Formula & Space group & Functional & Result \\
\hline
Pd$_{3}$PtTe$_{8}$ & No. 12 & ML-r2SCAN+rVV10 & spectral reflectance R(λ) at 650 nm 73.4 % \\
Ba$_{2}$MnF$_{7}$ & No. 14 & ML-r2SCAN+U & magnetization M 0.332 Bohr magnetons per atom \\
NaZnAs & P4/nmm & ML-DFT-r2SCAN & θ$_{D}$ 288 K \\
Sr$_{3}$Cu$_{3}$(PO$_{4}$)$_{4}$ & No. 15 & ML-DFT-HSE06 & refractive index n 1.68 \\